# Machine-learning estimates for materials that may not exist

When Ti₂CO₆ (P3̄1m, No. 162) is calculated with ML-B3LYP, the predicted least direct gap is 3.66 eV.

We ran ML-HSE06 on FrY₃Ti₄C₂O₁₇ (C2/c, No. 15) and found that its predicted least direct gap is 4.49 eV.

When Hf₃Ir₂AgMgSb₂ (Imm2, No. 44) is calculated with ML-HSE06, the predicted least direct gap is 0.92 eV.

We ran ML-HSE06 on ZnInAsSe (P3m1, No. 156) and found that its predicted least direct gap is 1.02 eV.

We ran ML-HSE06 on Mg₂RuIrO₆ (C2/m, No. 12) and found that its predicted least direct gap is 1.30 eV.

We ran ML-r2SCAN on LaAgZnAs₂ (P1̄, No. 2) and found that its predicted least direct gap is 0.63 eV.

We ran ML-r²SCAN+rVV10 on C15H19NO4S (P21) and found that its predicted least direct gap is 4.12 eV.

When KNdSiS₄ (P2₁, No. 4) is calculated with ML-HSE06 (remark: 4f levels left out), the predicted least direct gap is 3.74 eV.

We ran ML-r²SCAN+rVV10 on Ba5OTe4 (I4) and found that its predicted least direct gap is 2.11 eV.

When AcMg₃H₉ (P1, No. 1) is calculated with ML-r2SCAN, the predicted least direct gap is 3.48 eV.

We ran ML-HSE06 on NaGaF₄ (Cmcm, No. 63) and found that its predicted least direct gap is 7.74 eV.

We ran ML-r2SCAN on SbH (P31) and found that its predicted least direct gap is 1.40 eV.